Rough figures, taken from calculations and perturbed at random.

What does approximate HSE06+SOC give for the segregation energy relative to the bulk of Sb for Si in plane 3 (site 1, with 4 Si as neighbours) at a contact of amorphous Mo0.33Si0.67 on Si, sample 4? about -0.82 eV.
Turning to S in a void of the film (site 1, with 2 Ti and 3 Si as neighbours) at a contact of amorphous Ti0.50Si0.50 on Si, sample 23, the approximate r2SCAN (VASP, relaxed) segregation energy relative to the bulk amounts to about -3.42 eV.
The predicted segregation energy relative to the bulk for Se_Si at the a-Ti0.50Si0.50/Si contact (sample 11, plane 1, site 3, neighbours: 6 Ti, 2 Si), using approximate HSE06 (Ansatz, unrelaxed), is about -1.86 eV.
The segregation energy relative to the bulk for Se_Ge at the a-Ti0.33(Si,Ge)0.67/Si0.5Ge0.5 contact (plane 4, site 3, 1 Ge + 3 Si neighbours, sample 4), according to approximate HSE06 (VASP, unrelaxed, k points: 4), is -0.8 eV.
Density functional theory with approximate r2SCAN (VASP, unrelaxed, cells: 2) puts the segregation energy relative to the bulk for P replacing Si in atomic plane 1 of the interface between amorphous Ti0.50Si0.50 and Si (site 5, coordinated to 1 Ti and 4 Si, wide sample 6) at -0.4 eV.
Approximate r2SCAN (VASP, relaxed) puts the segregation energy relative to the bulk for the B-on-Si defect in atomic layer 4 (site 4, next to 4 Si atoms) of the Si/amorphous Ti0.50Si0.50 junction, sample 1 at -0.5 eV.
The approximate HSE06 (VASP, unrelaxed, k points: 2) segregation energy relative to the bulk for As substituting for Si on the film side of the interface between Si and amorphous Ti0.50Si0.50 (sample 4, site 1, coordinated by 1 Ti and 3 Si) is about -0.81 eV.
Modelling interface sample 1 of amorphous Ti0.62(Si,Ge)0.38 on Si0.5Ge0.5 with the Si atom at site 4 in layer 1 (2 Ti and 3 Ge neighbours) replaced by P with approximate r2SCAN (VASP, relaxed, force limit: 0.01), one finds that the segregation energy relative to the bulk is about -1.01 eV.
This section concerns the Al-on-Si defect in atomic layer 3 (site 1, next to 4 Si atoms) of the Si/amorphous Mo0.33Si0.67 junction, sample 1, whose segregation energy relative to the bulk in approximate r2SCAN (VASP, relaxed) is about -0.32 eV.
Method: approximate r2SCAN (VASP, relaxed); property: segregation energy relative to the bulk; structure: Sb for Si in plane 4 (site 1, with 4 Si as neighbours) at a contact of amorphous Ti0.50Si0.50 on Si, sample 9; value: about -0.19 eV.
In this work, the segregation energy relative to the bulk for B_Ge at the a-Ti0.62(Si,Ge)0.38/Si0.5Ge0.5 contact (plane 3, site 3, 2 Ge + 2 Si neighbours, sample 1) at the approximate HSE06+SOC level is about -0.3 eV.
Applied to substitutional B on Si site 3 (4 Si neighbours) in plane 3 of the a-Ti0.50(Si,Ge)0.50/Si0.5Ge0.5 interface (wide sample 6), approximate r2SCAN (VASP, relaxed) gives the segregation energy relative to the bulk as -0.17 eV.
Property: segregation energy relative to the bulk; system: interstitial P in the amorphous film of an a-Ni0.50Si0.50/Si contact (site 2, 1 Ni and 6 Si neighbors, sample 3); approximate r2SCAN (VASP, relaxed, force limit: 0.045) value: -0.2 eV.
System: the Sn-on-Si defect in atomic layer 3 (site 3, next to 4 Si atoms) of the Si/amorphous Co0.50Si0.50 junction, sample 2; functional: approximate r2SCAN (VASP, relaxed, force limit: 0.01); segregation energy relative to the bulk: -0.08 eV.
Approximate HSE06 (Ansatz, unrelaxed, k points: 2) predicts the segregation energy relative to the bulk for the P-on-Si defect in atomic layer 2 (site 1, next to 4 Si atoms) of the Si/amorphous Ni0.50Si0.50 junction, sample 3 to be -1.05 eV.
